A fitted model's guesses for known or invented materials

## film of palmierite-type Ba3V2O8(01-12) on rhombohedral GeTe(11-20)
ML-r2SCAN+rVV10 with HSE06 band edges results
valence offset (film less substrate): -3.65 eV

## film of rhombohedral RbNdS2(10-14) on hexagonal CdS(10-10)
ML-r2SCAN+rVV10 with HSE06 band edges results
remark: 4f levels left out
valence offset (film less substrate): -0.04 eV

## film of triclinic In4Sn3O12(100) on cubic C(100), coincidence cell 2
ML-r2SCAN+rVV10 with HSE06 band edges results
valence offset (film less substrate): -1.77 eV

## film of orthorhombic NaAlF4(010) on orthorhombic MgB7(011)
ML-r2SCAN+rVV10 with HSE06 band edges results
valence offset (film less substrate): -4.94 eV

## film of layered LiNbO2(0001) on rhombohedral CdCN2(11-20)
ML-r2SCAN+rVV10 with HSE06 band edges results
valence offset (film less substrate): 2.00 eV

## film of olivine-type BeAl2O4(010) on tetragonal KGa3(112)
ML-r2SCAN+rVV10 with HSE06 band edges results
valence offset (film less substrate): -5.02 eV

## Fm-3m MgSe(100) on F-43m BP(110)
ML-r2SCAN+rVV10 with HSE06 band edges results
valence offset (film less substrate): -1.02 eV

## film of m-LaVO4(010) on monoclinic Ta2O5(100)
ML-r2SCAN+rVV10 with HSE06 band edges results
valence offset (film less substrate): -0.30 eV

## film of rhombohedral Bi2Se3(0001) on orthorhombic Sb2Se3(101)
ML-r2SCAN+rVV10 with HSE06 band edges results
valence offset (film less substrate): -0.05 eV

## film of orthorhombic perovskite NaMgF3(010) on tetragonal Ca4Sb2O(001)
ML-r2SCAN+rVV10 with HSE06 band edges results
valence offset (film less substrate): -6.72 eV

## film of cubic NaCl(100) on tetragonal CdZnTe2(100) [zincblende (110)]
ML-r2SCAN+rVV10 with HSE06 band edges results
valence offset (film less substrate): -2.80 eV

## film of cubic NaCl(110) on rhombohedral BaGeF6(01-12)
ML-r2SCAN+rVV10 with HSE06 band edges results
valence offset (film less substrate): 2.82 eV